Calculated results with some random noise added

Formula & Space group & Case & Functional & Remark & Result \\
\hline
zinc-blende InP & - & Be on In's site next to O on P's site & approximate HSE06 & - & reaction energy gain for Be_In(-1) + O_P(+1) → Be_In–O_P(0) 0.53 eV \\
cubic GaAs & - & Ga_As-In_Ga pair & approximate HSE06 & - & pair binding energy (Ga_As(-2) + In_Ga(0) → Ga_As–In_Ga(-2)) -0.54 eV \\
α-quartz SiO2 & - & substitutional Ga on the Si site directly beside Sn on the Si sublattice & approximate HSE06 & - & binding energy for Ga_Si(-1) + Sn_Si(0) → Ga_Si–Sn_Si(-1) -0.13 eV \\
zinc-blende ZnSe & - & V_Se-V_Zn pair & approximate HSE06 & the host may rearrange around v_Se–v_Zn(+2) & binding energy (attraction positive) for v_Se(+2) + v_Zn(0) → v_Se–v_Zn(+2) 0.97 eV \\
monoclinic HfO2 & - & Si atom occupying a Hf site beside La replacing a Hf atom & approximate HSE06 & - & 0/-1 ionization level above the VBM 1.47 eV \\
HfZrO4 & Pc & Ta on the Hf sublattice immediately neighbouring the Ga_Hf substitutional defect, an ordered alloy & approximate HSE06 & the host may rearrange around Ga_Hf–Ta_Hf(+2); the host may rearrange around Ga_Hf(+1) & binding energy evaluated at the host's own trapped hole's level -0.17 eV \\
theta-Al2O3 & C2/m & complex of a hydrogen atom at an interstitial site and a hydrogen interstitial & approximate HSE06 & - & transition level above valence band (0/-2) 5.24 eV \\
ZrSiO4 & I41/amd & complex of P on the Si site and a Zr vacancy & approximate HSE06 & the host may rearrange around P_Si–v_Zr(+2); a lower state of P_Si–v_Zr(+2) may be missing; the host may rearrange around P_Si–v_Zr(+1); P_Si–v_Zr can rearrange into a lower defect & energy of the +2/+1 transition above the valence band top 1.35 eV \\
Ga2O3 & - & C(i)^+4, β-phase & approximate r2SCAN & - & long-range migration barrier (along [0 1 0]) 1.48 eV \\
zinc-blende ZnTe & - & N_Te-V_Zn complex & approximate HSE06 & N_Te–v_Zn(+2) can rearrange into a lower defect; the host may rearrange around N_Te–v_Zn(+2); N_Te–v_Zn(+1) can rearrange into a lower defect; the host may rearrange around N_Te–v_Zn(+1); N_Te–v_Zn can rearrange into a lower defect & energy of the +2/+1 transition above the valence band top 0.35 eV \\
wurtzite GaN & P63mc & In-on-Ga substitution immediately neighbouring N at an interstitial site & approximate HSE06 & In_Ga–N_i(-1) is lower with its parts further apart & depth of the 0/-1 level below the CBM 0.78 eV \\
wurtzite ZnO & - & substitutional chlorine on the oxygen sublattice next to copper substituting for zinc & approximate HSE06 & - & binding energy (positive if they attract) (Cl_O(+1) + Cu_Zn(0) → Cl_O–Cu_Zn(+1)) 0.52 eV \\
Y2O3 & Ia-3 & diffusing Cu interstitials in the +1 charge state, bixbyite & approximate r2SCAN & The test that the top is a first-order saddle didn't settle & migration energy (in all three dimensions) 0.86 eV \\
β-Si3N4 & - & O_N substitution next to a vacancy on the silicon site & approximate HSE06 & the host may rearrange around O_N–v_Si(0); the host may rearrange around O_N–v_Si(-1); O_N–v_Si can rearrange into a lower defect & E_C − ε(0/-1) 4.41 eV \\
4H-SiC & P63mc & single P atom replacing C and the H_i defect on neighbouring sites & approximate HSE06 & - & neutral-state association energy 2.65 eV \\
monoclinic ZrO2 & - & single Ge atom replacing Zr and the Ga-on-Zr substitution side by side & approximate HSE06 & - & CBM-referenced depth of ε(0/-1) 4.76 eV \\
cubic CeO2 & - & vacant O site directly beside a single Sc atom replacing Ce & approximate HSE06 & the host may rearrange around Sc_Ce(+2) & Fermi-level-dependent binding energy at the host's own trapped hole's level -0.2 eV \\
zircon-type HfSiO4 & - & substitutional B on the Si sublattice & approximate HSE06 & - & transition level above valence band (+1/0) 0.56 eV \\
InGaZnO4 & P2/m & interstitial H atom and W at a site normally held by In on neighbouring sites, an ordered alloy & approximate HSE06 & W_In–H_i(+4) may not be converged; W_In(+3) may not be converged & stabilization energy of the pair in W_In(+3) + H_i(+1) → W_In–H_i(+4) -1.29 eV \\
2H-WS2 & P63/mmc & Mo occupying one W site in the first coordination shell of substitutional C on the S site & approximate HSE06 & - & neutral complex dissociation energy -0.24 eV \\
germanium & - & V_Ge-F_i complex & approximate HSE06 & - & association energy for v_Ge(-2) + F_i(-1) → v_Ge–F_i(-3) 0.66 eV \\
Si2N2O & Cmc21 & N_O-V_O complex & approximate HSE06 & at or just beyond a band edge in HSE06 & ε(-2/-3) referenced to the valence band edge 6.19 eV \\
cubic BN & - & -2 state of Hf on B moving with a neighbouring V_B & approximate r2SCAN & - & hopping barrier for long-range diffusion (in all three dimensions) 5.3 eV \\
zinc-blende GaP & F-43m & oxygen on the phosphorus site & approximate HSE06 & - & thermodynamic charge transition level (0/-1) from the valence band 0.98 eV \\